Surrogate-model predictions

Q: What does ML-estimated HSE06 give for the Cu interstitial with interstitial F as its nearest neighbour in m-HfO2 (remark: shallow levels aren't counted)?
A: The charge transition level (+2/+1) below the conduction band minimum is 4.7 eV.

Q: What does ML-HSE06 give for a complex of carbon on the silicon site and a Be_i interstitial in β-Si3N4 in P63/m (remark: shallow levels aren't counted)?
A: The depth of the +1/0 level below the CBM is 3.37 eV.

Task: estimate the ML-estimated HSE06 result for a complex of an extra, interstitial Cr atom and a H interstitial in baddeleyite (ZrO2) (remark: shallow levels aren't counted).
Answer: ε(+2/+1) measured down from the conduction band edge 1.78 eV

Q: What does ML-estimated HSE06 give for Zn on In's site next to a vacancy of In in bixbyite In2O3 (remark: shallow levels aren't counted)?
A: The charge transition level (+1/0) below the conduction band minimum is 1.57 eV.